Approximate values from a learned model for real and hypothetical materials (not simulated directly)

ML-r2SCAN+rVV10 run on Ru(0001)/WSi-terminated W5Si3(110) interface (remark: this method failed a lab check) finished: W_sep = 5.33 J m-2
ML-r2SCAN+rVV10 run on Pt(111)/Ti-terminated Ti2SC(0001) interface (remark: this method failed a lab check) finished: W_sep = 5.92 J m-2
ML-r2SCAN+rVV10 run on Ce(111)/W-terminated W2B(001) interface (remark: this method failed a lab check) finished: W_sep = 3.71 J m-2
ML-r2SCAN+rVV10 run on TiAl(101) on ScPO4(100) (zircon structure) (remark: this method failed a lab check) finished: W_sep = 0.92 J m-2
ML-r2SCAN+rVV10 run on Sb(0001)/Sr-terminated SrZrO3(010) interface (remark: this method failed a lab check) finished: W_sep = 0.35 J m-2
ML-r2SCAN+rVV10 run on Al(001)/Pt2Si(112) interface (remark: this method failed a lab check) finished: W_sep = 3.00 J m-2
ML-r2SCAN+rVV10 run on Sb(0001)/TaC(001) interface (remark: this method failed a lab check) finished: W_sep = 0.72 J m-2
ML-r2SCAN+rVV10 run on Pt(001)/YAlO3(001) interface (remark: this method failed a lab check) finished: W_sep = 1.66 J m-2